Values estimated by a neural network for known or invented materials (not simulated directly)

ML-r²SCAN+rVV10 predicts that melt-quenched amorphous 46.8In₂O₃·38.7SiO₂·14.5Ta₂O₅ (remark: a learned potential made the glass) has a gravimetric density of 6.11 g/cm3. ML-r²SCAN+rVV10 gives melt-quenched amorphous 31.6Al₂O₃·61.8SiO₂·6.6HfO₂ (remark: a learned potential made the glass) a gravimetric density of 2.97 g/cm3. ML-r²SCAN with HSE06 band edges gives Mg on Sr's site in Ba3SrZn2W2O12 (R3m) (remark: further charges may be stable) a (0/1+) thermodynamic transition level above the valence band edge of 0.81 eV. ML-r²SCAN with HSE06 band edges predicts that Cl_O in SrCa₄O₅ (C2/m) (defect formation energy minimized over growth conditions) (remark: further charges may be stable) has an E_form (E_F at midgap) of 0.46 eV.